Estimates, from a fitted model

For each compound: ML-estimated bulk modulus [GPa]; ML-estimated point of fusion [kelvin]; ML-estimated enthalpy of formation ΔH_f [eV/atom]; ML-estimated coefficient of linear thermal expansion [ppm/K]
Br$_{4}$CaPt: 17 750 -1.3 25.6
Cr$_{0.22}$Mn$_{0.78}$P: 130 1400 -0.53 13.1
K2Zn(CO3)2 (R-3m): 54 970 -1.9 21.9
LuInN2: 180 2100 -1.1 9.0
W$_{4}$Ba$_{7}$O$_{19}$: 80 1800 -2.9 11.8
Al$_{0.63}$Te$_{3}$Ga$_{1.37}$: 31 1100 -0.59 11.0
Be$_{3}$Ga$_{1.98}$Cr$_{0.02}$Si$_{6}$O$_{18}$: 170 1900 -3.0 0.1
Rb0.4Cs0.6Cl: 17 880 -2.3 42.9
Ce3Ta: 35 1000 -0.01 8.7
Mg3Al2Ge6O18: 140 1700 -2.5 3.4
Ge3In2S12Zn3: 41 1200 -0.74 9.1
FePPt: 210 1300 -0.47 11.3
GaGeNi$_{2}$: 150 1200 -0.35 17.2
Ti$_{12}$Er: 100 1700 -0.03 9.3
Ca$_{3}$AsBSb$_{2}$: 41 1300 -0.80 14.1
BaFeSi$_{2}$O$_{6}$: 80 1600 -2.9 10.0
TcAs$_{3}$ (#62): 130 1500 -0.28 9.2
ZrRb4S4: 19 1200 -1.6 26.9
Fe2Mo4O11: 150 1500 -1.9 7.8
Co(BrO3)2: 24 580 -0.27 29.4
SFRO (#225): 170 1800 -2.4 9.2
ZnAl$_{2}$Si$_{2}$ (#164): 76 1000 -0.06 12.6
MnFe$_{2}$Sn$_{0.44}$Sb$_{0.56}$: 100 1400 -0.07 15.2
CaZnC$_{2}$O$_{6}$: 100 1200 -2.1 13.5